# Output of a DFT surrogate for possibly hypothetical materials (not calculations)

When CdSe (000-1) covered by V3B2 is calculated with ML-r2SCAN with HSE06 band edges (remark: this method failed a lab check), the electron barrier is 0.04 eV.

We ran ML-r2SCAN on the Ni host with I solute at T = 900 K and found that its free energy of segregation to grain boundaries is -1.30 eV.